Properties predicted by machine learning for real and hypothetical materials (not first-principles results)

Task: estimate the ML-r2SCAN result for the (0001) face of trigonal Fe3Ru2Sb (space group P-3m1).
Answer: E_ads(H) from r2SCAN -0.59 eV

Q: What does ML-RPBE give for the (112) face of tetragonal ordered Hf0.5Ti0.5Ir2Zn (space group P4/mmm)?
A: The RPBE ΔE_ads(*O) is -0.62 eV.

Task: estimate the ML-RPBE result for the (001) face of orthorhombic Y2AcN3 (space group Immm).
Answer: RPBE ΔE_ads(*H) -0.30 eV

Task: estimate the ML-r2SCAN result for the (12-32) surface of Sr2NiIr (space group R3m).
Answer: E_ads(N) from r2SCAN -0.64 eV

Q: What does ML-RPBE give for the (10-1) face of monoclinic AgCsO3 (space group C2/c)?
A: The RPBE ΔE_ads(*H) is -1.22 eV.

Task: estimate the ML model of the study of adsorption in HSE06 (starting from r2SCAN's structures) result for the (0001) face of trigonal Al2YSi2 (space group P-3m1).
Answer: HSE06 adsorption energy of H -0.49 eV

Q: What does ML-r2SCAN give for the (001) face of tetragonal GaCrY2C (space group P4/mmm)?
A: The E_ads of OH (r2SCAN) is -2.38 eV.

Q: What does an ML model of the study of adsorption in HSE06+D4 (starting from r2SCAN's structures) give for the (11-1) face of triclinic VNbNd6SrO15 (space group P-1)?
A: The E_ads(S) from HSE06+D4 is -0.01 eV.

Task: estimate the ML model of the study of adsorption in HSE06 (starting from r2SCAN's structures) result for the (023) face of monoclinic Co6Ge5 (space group C2/m).
Answer: HSE06 adsorption energy of CO -2.12 eV

Q: What does ML-r2SCAN give for the (101) face of orthorhombic WNiY (space group Pnma)?
A: The E_ads of OOH (r2SCAN) is 1.29 eV.

Task: estimate the ML model of the study of adsorption in HSE06+D4 (starting from r2SCAN+rVV10's structures) result for the (100) face of rock-salt NiO.
Answer: E_ads(H) from HSE06+D4 0.71 eV

Q: What does ML-BEEF-vdW, on RPBE's structures give for the (010) face of orthorhombic PbCu2Y2 (space group Cmmm)?
A: The ΔE_CO* (BEEF-vdW) is -1.57 eV.

Q: What does ML-RPBE give for the (110) face of tetragonal ZrLaN2 (space group P4/mmm)?
A: The RPBE ΔE_ads(*O) is -1.07 eV.

Task: estimate the ML-RPBE result for the (010) surface of Zn4SiS6 (space group Cc).
Answer: RPBE ΔE_ads(*H) 1.16 eV

Q: What does ML-RPBE give for the (100) face of orthorhombic Ru3GeSi2 (space group Pmma)?
A: The RPBE ΔE_ads(*H) is -0.07 eV.

Task: estimate the ML-RPBE result for the (111) face of tetragonal Rh9CoV2 (space group P4/mmm).
Answer: *CO adsorption energy ΔE from RPBE -1.76 eV

Q: What does ML-RPBE give for the (101) face of tetragonal Cu9SrSi4 (space group I4/mcm)?
A: The RPBE ΔE_ads(*O) is -0.47 eV.

Task: estimate the ML-BEEF-vdW, on RPBE's structures result for the (151) face of orthorhombic Ge3Pt4 (space group Cmce).
Answer: energy of adsorption Ead of hydrogen at the BEEF-vdW level -0.18 eV

Task: estimate the ML-RPBE result for the (001) surface of CaY3Pt4 (space group I4/mmm).
Answer: RPBE ΔE_ads(*N) 0.09 eV

Task: estimate the ML model of the study of adsorption in HSE06 (starting from r2SCAN's structures) result for the (210) face of monoclinic ordered Sb2Se1.5S1.5 (space group P21/m).
Answer: HSE06 adsorption energy of CO -0.06 eV

Task: estimate the ML-RPBE result for the (100) face of orthorhombic Ga2Ti5P2 (space group Cmce).
Answer: RPBE ΔE_ads(*H) -0.58 eV

Q: What does ML-r2SCAN give for the (012) face of orthorhombic Pd3RbSi2 (space group Pmmn)?
A: The E_ads of NH3 (r2SCAN) is -0.83 eV.

Q: What does ML-RPBE give for the (010) surface of Ti19Si20 (space group P2/c)?
A: The RPBE ΔE_ads(*N) is -1.20 eV.

Task: estimate the ML model of the study of adsorption in HSE06+D4 (starting from r2SCAN's structures) result for the (100) face of tetragonal AlGe4C4N (space group I4122).
Answer: E_ads(O) from HSE06+D4 -0.15 eV